Learned estimates of DFT results for real and hypothetical materials (not calculations).

According to ML-r2SCAN+rVV10, glassy Sc$_{21.4}$Ti$_{11.8}$Si$_{3.7}$O$_{63.1}$ (remark: a learned potential made the glass) has a formation energy E$_{f}$ of -3.55 eV atom⁻¹.
At the ML-r2SCAN+rVV10 level, amorphous Zr48W44Hf8 oxide (remark: a learned potential made the glass) shows a formation energy E$_{f}$ of -2.93 eV atom⁻¹.
According to ML-r2SCAN+rVV10, amorphous Sc51Hf49 oxide (remark: a learned potential made the glass) has a formation energy E$_{f}$ of -3.77 eV atom⁻¹.
According to ML-r2SCAN+rVV10, amorphous Ti44Ca34Si22 oxide (remark: a learned potential made the glass) has a formation energy E$_{f}$ of -3.29 eV atom⁻¹.